Surrogate-model predictions for possibly hypothetical materials.

compound  symmetry  functional  result
RuCuZn  P4/nmm  ML-DFT (r2SCAN)  Debye temperature (ΘD) 389 K
BiInSe3 (bismuth indium selenide)  P2_1/m, monoclinic  ML-r2SCAN+rVV10 and r2SCAN  highest polar longitudinal optical phonon frequency 221 1/cm